{"compound": "BaRa(CO3)2", "space_group": "R-3", "system": "(10-14) surface", "method": "ML-DFT-r2SCAN", "VBM depth below vacuum [eV]": 5.2}
{"compound": "orthorhombic cesium tin fluoride", "space_group": "Pnma", "system": "(010) surface", "method": "ML-r2SCAN+rVV10", "VBM depth below vacuum [eV]": 5.5}